Surrogate-model predictions

We ran ML-predicted r²SCAN+rVV10 on P63/mmc Ti2GaC(0001) on C2/m As2Te3(100) (remark: this method failed a lab check: work of separation) and found that its work of separation is 3.3 J/m².
When orthorhombic Cu2SnTe3 (010)/C15 HfMo2 (110) is calculated with ML-predicted r²SCAN+rVV10, the work of separation is 2.9 J/m².